Estimates for ideal, clean interfaces

compound, method, remark, work of separation W_sep [J/m²]
TaN (101̄0) [P6̄m2]/Cs₂O (101̄4), ML-estimated r2SCAN+rVV10, this method failed a lab check: work of separation, 0.7
Cs₂TeCl₆ (100)/SiC (111)A [F4̄3m], ML-estimated r2SCAN+rVV10, -, 0.5
La₂O₂Te (103)/RbSmSe₂ (101̄4), ML-estimated r2SCAN+rVV10, -, 0.9
LaMg₃ (111)/Ca₄P₂O (001), ML-estimated r2SCAN+rVV10, this method failed a lab check: work of separation, 1.1
ScS (100)/Cu₂ZnSnS₄ (100), ML-estimated r2SCAN+rVV10, this method failed a lab check: work of separation, 1.2
MnPt (101)/Au (111), ML-estimated r2SCAN+rVV10, -, 2.7
P-4m2 InGaAs2(001) [zincblende (100)] on P4/nmm AgLaOS(102), ML-estimated r2SCAN+rVV10, -, 0.9
Im-3m Fe(100) on Fm-3m Fe3Al(110), ML-estimated r2SCAN+rVV10, -, 4.6
TbMg (100)/GaP (110), ML-estimated r2SCAN+rVV10, this method failed a lab check: work of separation, 2.5
Pm-3m Fe4N(111) on Fddd RuGa2(001), ML-estimated r2SCAN+rVV10, this method failed a lab check: work of separation, 4
Ta₂C (0001)/AlSb (110), ML-estimated r2SCAN+rVV10, this method failed a lab check: work of separation, 2.6
Ta₂B (101)/Ba₂PCl (101̄4), ML-estimated r2SCAN+rVV10, this method failed a lab check: work of separation, 1.5
Rh₂P (110)/HfSe₃ (001), ML-estimated r2SCAN+rVV10, this method failed a lab check: work of separation, 1.5
Mo₂N (001)/V₂AlC (0001), ML-estimated r2SCAN+rVV10, -, 4.8
PdHg (110)/AlB₂ (0001), ML-estimated r2SCAN+rVV10, -, 2.7
ScAl₃ (100)/cubic CdS (100), ML-estimated r2SCAN+rVV10, this method failed a lab check: work of separation, 1.8
I41/amd ScVO4(100) on P-3m1 Pr2O3(01-11), ML-estimated r2SCAN+rVV10, -, 1.3
Fm-3m ScB12(100) on Pm-3m K3AuO(100), ML-estimated r2SCAN+rVV10, this method failed a lab check: work of separation, 1.1
P63/mmc Zr3Al3C5(0001) on I4/mmm Ba2ZnN2(110), ML-estimated r2SCAN+rVV10, this method failed a lab check: work of separation, 1.5
V₂AlC (0001)/V₃B₂ (100), ML-estimated r2SCAN+rVV10, -, 5.3
R-3m CaUO4(01-12) on Cmc21 BaMgF4(010), ML-estimated r2SCAN+rVV10, -, 0.4
I4/mcm CoSn2(110) on Pmc21 AlGaN2(010) [wurtzite (10-10)], ML-estimated r2SCAN+rVV10, this method failed a lab check: work of separation, 1.4
P63/mmc Os(10-10) on P-4m2 InGaAs2(001) [zincblende (100)], ML-estimated r2SCAN+rVV10, this method failed a lab check: work of separation, 2.8
Pm-3m Ni3Ge(111) on Im-3m Ta(100), ML-estimated r2SCAN+rVV10, -, 4.4